## RbLiThSe3 in Cmcm
ML-r2SCAN+rVV10 results
remark: without LO-TO splitting
maximum zone-center phonon frequency (no LO-TO splitting): 350 cm⁻¹

## LiC3O5N4H in P-1
ML-DFT-r2SCAN results
remark: without LO-TO splitting
maximum zone-center phonon frequency (no LO-TO splitting): 3314 cm⁻¹

## SrMo(PO4)2 in P-1
ML-r2SCAN+U results
remark: without LO-TO splitting
maximum zone-center phonon frequency (no LO-TO splitting): 1183 cm⁻¹

## Ti3V10W6 in I-42d
ML-DFT-r2SCAN results
remark: without LO-TO splitting
maximum zone-center phonon frequency (no LO-TO splitting): 346 cm⁻¹

## BaHg3S4 in I-42m
ML-DFT-r2SCAN results
remark: without LO-TO splitting
maximum zone-center phonon frequency (no LO-TO splitting): 304 cm⁻¹

## Ba3CaAg2O7 in Cm
ML-r2SCAN+U results
remark: without LO-TO splitting
maximum zone-center phonon frequency (no LO-TO splitting): 590 cm⁻¹

## KSrNb2Sb2O7 in P-6m2
ML-PBEsol+U results
remark: without LO-TO splitting
maximum zone-center phonon frequency (no LO-TO splitting): 756 cm⁻¹

## Ca2TaN3 in Cmc21
ML-DFT-HSE06 results
remark: without LO-TO splitting
maximum zone-center phonon frequency (no LO-TO splitting): 869 cm⁻¹

## MgLaFeSbO6 in P21
ML-r2SCAN+U results
remark: without LO-TO splitting
maximum zone-center phonon frequency (no LO-TO splitting): 696 cm⁻¹

## beryllium silicate in Pmn21
ML-DFT-r2SCAN results
remark: without LO-TO splitting
maximum zone-center phonon frequency (no LO-TO splitting): 1060 cm⁻¹

## V2FeSiNi5 in I4/m
ML-DFT-r2SCAN results
remark: without LO-TO splitting
maximum zone-center phonon frequency (no LO-TO splitting): 354 cm⁻¹

## ordered Mg0.5Cd0.5GeAs2 in I-4
ML-DFT-r2SCAN results
remark: without LO-TO splitting
maximum zone-center phonon frequency (no LO-TO splitting): 300 cm⁻¹